PtMg5 [Pmmn] by ML-DFT (r2SCAN) → permittivity at 633 nm (ε1) -17
C14H18N2O5Mn [C2/c] by ML-r²SCAN+rVV10 → universal anisotropy index 4
NH4H2PO3 [P21/c] by ML-r²SCAN+SOC → valence spin splitting coefficient α 0.000 eV Å
BeInAsO4 [Pna21] by ML-DFT (r2SCAN) → hole mass (along c) 3 m_e
Ni3Si [P6322] by ML-DFT (r2SCAN) → interband ε2 (1.5 eV) 28
Se10H9BrClNO2 [P21] by ML-r²SCAN+rVV10 → gap slope with pressure -75 meV/GPa
B(OH)3 [P21/c] by ML-r²SCAN+rVV10 shifted to the HSE06 gap → refractive index at long wavelengths 1.50
Pm-3m Ca3SnO(110) on C2/c Y2MoO6(010) by ML-r²SCAN+rVV10 → interface dipole -2.5 eV
ordered Ba0.25Sr0.75O [Pm-3m] by ML-DFT (r2SCAN) → minimum lattice thermal conductivity 0.9 W/(m K)
Ca4MgGe12 [Im-3m] by ML-DFT (r2SCAN) → colour CIELAB (L*) 85
YScO2(O2) [Cm] by ML-DFT (r2SCAN) → largest longitudinal d 5 pC/N
CaGaTi(VO4)3 [R3c] by ML-r²SCAN+U → Debye temperature of the mean phonon frequency 765 K